Estimates, from a fitted model

Columns: ML-estimated lattice constant a [ångströms]; ML-estimated formation enthalpy [eV per atom]; ML-estimated Debye characteristic temperature [kelvin]
KLi2Si17 (Fd-3m) 13.49 -0.07 538
cubic SbLaPd (No. 216) 5.424 -1.2 229
cubic PtCdI4 (No. 216) 8.44 -0.45 119
trigonal AlCaKF6 (No. 150) 7.13 -3.9 410
tetragonal IrZnSe4C4N4 (No. 82) 11.95 0.22 177
hexagonal Ag9Mg3Ce2P7 (No. 174) 9.01 -0.47 254
tetragonal CuCsF3 (No. 140) 6.81 -2.4 229
cubic KRh4Bi12 (No. 204) 9.80 -0.18 149
hexagonal CsCd0.04Mn0.96F3 (No. 194) 5.385 -3.0 293
tetragonal Mg3La5 (No. 140) 8.14 -0.14 177
tetragonal YbAsRuO (No. 129) 3.818 -1.8 271
tetragonal GaI2Pd5 (No. 139) 4.141 -0.40 168
Hg2Sb2S7 (Fd-3m) 9.92 -0.22 180
trigonal Ge0.3Sn0.7Cr4S7 (No. 164) 6.98 -0.8 343
MoRh (Pm-3m) 2.890 -0.18 450
CsMo3Ni3Cl4 (P31c) 7.19 -0.8 210